## iron indium selenide FeIn2Se4 in I-42m, #121, calculated at 300 K
ML-r2SCAN+rVV10 results
phonon thermal conductivity κph in grains of size 100 nm: 3.14 W/(m·K)